Surrogate-model predictions for materials that may not exist (not simulated directly):

We ran ML-r2SCAN meta-GGA on the (012) intermetallic NiZn2Al surface (No. 11) and found that its electron work function is 4.48 eV.

When NiAs2 on top of AlGaN2(000-1) is calculated with ML-r2SCAN meta-GGA, the interfacial energy σ is 2.18 J m-2.